A fitted model's guesses for real and hypothetical materials:

[an ML model of the study of a defect (r²SCAN, against HSE06's band edges)] BaSn3O4 (P-62c), interstitial Na (remark: further charges may be stable): ΔHf of the defect at EF = E_VBM + Eg/2 in its most favorable growth limit = 1.7 eV
[ML-r²SCAN+rVV10 with HSE06 band edges] 1L-SnS2 contacted by Al(110) (remark: this method failed a lab check): Schottky barrier Φn = 0.9 eV
[ML-HSE06 + SOC] Al0.25In0.75Sb/CdS0.625Se0.3125Te0.0625 interface grown on GaSb(001) (remark: this method failed a lab check): conduction band offset Ec(CdS0.625Se0.3125Te0.0625) − Ec(In0.75Al0.25Sb) = -0.7 eV
[ML-r²SCAN+rVV10 with HSE06 band edges] 1L-BiOI contacted by Ag(111) (remark: this method failed a lab check): Schottky barrier Φn = -0.6 eV